Machine-learning estimates, not calculations

ML-predicted r2SCAN gives Sb atom at an interstitial site [+3] in Y3Al5O12 [Ia-3d] (garnet) a migration barrier of 1.42 eV.

ML-r2SCAN predicts that Zr on the Zn site paired with a Zn vacancy with charge 0 in ZnO (wurtzite) has a migration barrier of 1.41 eV.

ML-r2SCAN predicts that Mg-site Nb with an adjacent Mg vacancy [-2] in MgO [Fm-3m] (rock-salt) has a migration barrier of 2.85 eV.

ML-HSE06 predicts that Fe migration by the interstitial mechanism in ZrO2 [P21/c] (monoclinic, charge +1) has a diffusion barrier of 2.65 eV.

ML-predicted r2SCAN gives P atom at an interstitial site carrying total charge +1 in HfO2 (polar orthorhombic) an energy barrier for diffusion (excluding formation) of 1.12 eV.

estimated HSE06 gives interstitial Bi [+5] in rutile TiO2 a migration enthalpy of 1.83 eV.

ML-estimated hybrid DFT (HSE06) gives interstitial vanadium diffusion in GaInO4Zn [P2/m, monoclinic] (ordered crystalline, charge state +5) a migration barrier of 1.64 eV.

surrogate r2SCAN gives the 0 state of Co(i) in CdTe [F-43m] (zinc-blende) an energy barrier for diffusion (excluding formation) of 0.43 eV.